Estimated by a model fitted to DFT

{"compound": "hexagonal La2O3", "system": "defect pair of a calcium substitutional on lanthanum and vanadium in an interstitial position", "method": "ML-estimated HSE06 hybrid DFT", "remark": "shallow levels aren't counted", "transition level ε(0/1−) measured from the VBM [eV]": 4.27}
{"compound": "MgO", "space_group": "Fm-3m, No. 225", "system": "(Mn_Mg–N_O) defect complex", "method": "ML-estimated HSE06 hybrid DFT", "remark": "shallow levels aren't counted", "transition level ε(1−/2−) measured from the VBM [eV]": 6.44}